Estimated by a model fitted to DFT

monoclinic HfO$_{2}$ in P2$_{1}$/c, substitutional silicon impurity at the hafnium site next to lithium at an interstitial site / ML-estimated DFT-HSE06 (remark: shallow levels aren't counted) / (0/-) thermodynamic transition level above the valence band edge 4.63 eV
wurtzite GaN in P6$_{3}$mc, substitutional chlorine impurity at the nitrogen site next to the nitrogen vacancy / ML-predicted DFT-HSE06 (remark: shallow levels aren't counted) / (3+/2+) thermodynamic transition level above the valence band edge 1.97 eV
rock salt MgO, substitutional fluorine impurity at the oxygen site next to a substitutional yttrium impurity at the magnesium site / ML-estimated DFT-HSE06 (remark: shallow levels aren't counted) / (+/0) thermodynamic transition level above the valence band edge 5.95 eV
sinoite (N$_{2}$OSi$_{2}$), nitrogen-on-oxygen antisite next to a substitutional zirconium impurity at the silicon site / estimated DFT-HSE06 (remark: shallow levels aren't counted) / (0/-) thermodynamic transition level above the valence band edge 2.19 eV